Q: What does ML-r²SCAN give for CeN2Ti3Zn2 (P3)?
A: The resistivity ρ at 300 K is 78 micro-ohm cm.

Task: estimate the ML-PBEsol result for Fe3Rh5 (Cmmm).
Answer: resistivity ρ at 300 K 15.8 micro-ohm cm

Q: What does ML-PBEsol give for ordered Mg0.25Cd0.75 (P6_3/mmc)?
A: The resistivity ρ at 300 K is 7.7 micro-ohm cm.

Task: estimate the ML-r²SCAN result for Mo3N4 (R32).
Answer: resistivity ρ at 300 K 41.7 micro-ohm cm

Q: What does ML-r²SCAN give for AgSY3 (Pnma)?
A: The resistivity ρ at 300 K is 103 micro-ohm cm.

Q: What does ML-r²SCAN give for GaRh6TiZn3 (Pc)?
A: The resistivity ρ at 300 K is 15.1 micro-ohm cm.

Task: estimate the ML-r²SCAN result for Al4Lu5 (Cmce).
Answer: resistivity ρ at 300 K 61 micro-ohm cm

Q: What does ML-PBEsol give for Ge12Hg3Tb (Pm-3m)?
A: The resistivity ρ at 300 K is 57 micro-ohm cm.